1. As2 O6 S1 [No. 18]: ML-r2SCAN+rVV10 and r2SCAN highest electromechanical coupling k² in the thickness-shear mode 2 %